Machine-learning estimates, not calculations

Calculations on the Al-Ge pair (Al(Mo)–Ge(Mo)) in 2H-MoS2 (#194) with surrogate HSE06 yield an association energy (positive if bound) for E_F at midgap of -0.14 eV.
Calculations on Ru on Si's site next to interstitial F in 4H-SiC (P63mc) with estimated HSE06 yield an association energy (positive if bound) for (Ru(Si)-F(i))¹⁺ formed from Ru(Si)²⁺ + F(i)¹⁻ of 1.48 eV.
With ML-predicted HSE06, we obtain for the Nb-vacancy pair (Nb(Zr)–V(Zr)) in zircon-type ZrSiO4 (remark: shallow levels aren't counted) a trap level E_t − E_v (1+/1−) of 1.32 eV.
Calculations on the Ga-Se pair (Ga(Si)–Se(O)) in quartz (SiO2) (#154) with estimated HSE06 yield an association energy (positive if bound) for (Ga(Si)-Se(O))⁰ formed from Ga(Si)¹⁻ + Se(O)¹⁺ of 2.12 eV.
Calculations on the Si-vacancy pair (Si(Se)–V(W)) in 2H-WSe2 with estimated HSE06 yield an association energy (positive if bound) for (Si(Se)-V(W))¹⁻ formed from Si(Se)⁰ + V(W)¹⁻ of 1.68 eV.
Calculations on the Ge-Si pair (Ge(Ti)–Si(O)) in rutile (TiO2) with ML-estimated HSE06 (remark: shallow levels aren't counted) yield a trap level E_t − E_v (4+/2+) of 2.53 eV.
Calculations on the Ti-Zn pair (Ti(Y)–Zn(Y)) in cubic Y2O3 with ML-predicted HSE06 yield an association energy (positive if bound) for (Ti(Y)-Zn(Y))³⁻ formed from Ti(Y)¹⁻ + Zn(Y)²⁻ of 0.24 eV.
Calculations on Li on Hf's site next to interstitial Ni in HfO2 (Pca21) with surrogate HSE06 (remark: shallow levels aren't counted) yield a trap level E_t − E_v (0/1−) of 1.96 eV.
Calculations on Mo on Al's site next to Sn on Al's site in wurtzite AlN (P63mc) with surrogate HSE06 yield an association energy (positive if bound) for E_F at the VBM of -1.71 eV.
Calculations on Bi on Ge's site next to interstitial Mn in diamond-cubic Ge (Fd-3m) with surrogate HSE06 (remark: shallow levels aren't counted) yield a trap level E_t − E_v (1+/0) of 0.64 eV.
Calculations on the Hf-Co pair (Hf(B)–Co(i)) in cubic BN with surrogate HSE06 (remark: shallow levels aren't counted) yield a trap level E_t − E_v (3+/2+) of 1.09 eV.
With surrogate HSE06, we obtain for the Li-N pair (Li(Ga)–N(i)) in wurtzite GaN (remark: shallow levels aren't counted) a trap depth E_c − E_t (2+/1+) of 2.63 eV.
Calculations on B migration by the vacancy mechanism in GaSb (F-43m) (zinc-blende, on Ga's site, paired with a vacancy of Ga, charge +1) with ML-estimated r²SCAN yield a migration barrier of 2.06 eV.
With surrogate HSE06, we obtain for the La-Mn pair (La(Hf)–Mn(Zr)) in HfZrO4 (#7) (alloy in an ordered configuration) an association energy (positive if bound) for (La(Hf)-Mn(Zr))⁰ formed from La(Hf)¹⁻ + Mn(Zr)¹⁺ of 0.47 eV.
Calculations on Ca on Mg's site next to interstitial Cu in MgO (Fm-3m) with surrogate HSE06 (remark: shallow levels aren't counted) yield a trap level E_t − E_v (2+/1+) of 2.4 eV.
Calculations on Y on Si's site next to interstitial Cl in diamond cubic Si (Fd-3m) with surrogate HSE06 yield an association energy (positive if bound) for E_F at the CBM of 1.02 eV.
With estimated HSE06, we obtain for interstitial vanadium diffusion in rutile SnO2 (#136) (charge state +2) a migration barrier of 0.99 eV.
With ML-HSE06, we obtain for Mg on Al's site next to P on O's site in alpha-Al2O3 (R-3c) an association energy (positive if bound) for (Mg(Al)-P(O))⁵⁺ formed from Mg(Al)⁰ + P(O)⁵⁺ of 2.61 eV.
With estimated HSE06, we obtain for Au migration by the interstitial mechanism in YOF (R-3m) (rhombohedral, charge -1) a migration barrier of 1.42 eV.
Calculations on Be on Ge's site next to C on O's site in rutile GeO2 (P42/mnm) with surrogate HSE06 yield an association energy (positive if bound) for neutral pair from neutral constituents of 3.92 eV.
With surrogate HSE06, we obtain for the B-Sr pair (B(Zr)–Sr(Zr)) in m-ZrO2 an association energy (positive if bound) for (B(Zr)-Sr(Zr))¹⁻ formed from B(Zr)¹⁻ + Sr(Zr)⁰ of 1.94 eV.
With ML-estimated HSE06, we obtain for the Ta-Y pair (Ta(La)–Y(La)) in A-La2O3 an association energy (positive if bound) for (Ta(La)-Y(La))²⁺ formed from Ta(La)²⁺ + Y(La)⁰ of 0.26 eV.
With surrogate HSE06, we obtain for the P-Pt pair (P(Ge)–Pt(Ge)) in zinc-blende SiGe (#216) (alloy in an ordered configuration) an association energy (positive if bound) for neutral pair from neutral constituents of 0.86 eV.
With estimated HSE06, we obtain for the Sn-C pair (Sn(B)–C(i)) in c-BAs an association energy (positive if bound) for (Sn(B)-C(i))¹⁺ formed from Sn(B)¹⁺ + C(i)⁰ of 0.22 eV.
Calculations on the Ca-La pair (Ca(Ga)–La(Ga)) in monoclinic Ga2O3 with ML-predicted HSE06 yield an association energy (positive if bound) for Fermi level at the host's own trapped hole's level of 0.15 eV.
Calculations on Y migration by the interstitial mechanism in LiTaO3 (R3c) (rhombohedral, charge +3) with surrogate r²SCAN yield a migration barrier of 2.91 eV.
Calculations on a pair made of C on the O site and Re on the Sn site in α-tin monoxide with ML-predicted HSE06 (remark: shallow levels aren't counted) yield a trap level E_t − E_v (2+/1+) of 0.41 eV.
Calculations on F(i) diffusion in bixbyite Sc2O3 (#206) (charge state -1) with surrogate HSE06 yield a migration barrier of 1.49 eV.
With ML-predicted HSE06, we obtain for F on As's site next to Si on As's site in zinc-blende GaAs (F-43m) an association energy (positive if bound) for (F(As)-Si(As))¹⁺ formed from F(As)²⁺ + Si(As)¹⁻ of 0.65 eV.
Calculations on Hf migration by the interstitial mechanism in LaAlO3 (R-3c) (rhombohedral, charge +2) with surrogate HSE06 yield a migration barrier of 1.64 eV.
With ML-predicted HSE06, we obtain for the Be-W pair (Be(Zn)–W(In)) in InGaZnO4 (#10) (alloy in an ordered configuration) an association energy (positive if bound) for (Be(Zn)-W(In))¹⁺ formed from Be(Zn)⁰ + W(In)¹⁺ of 0.02 eV.
With ML-predicted r²SCAN, we obtain for P migration by the interstitial mechanism in Si3N4 (P63/m) (β-phase, charge +3) a migration barrier of 0.58 eV.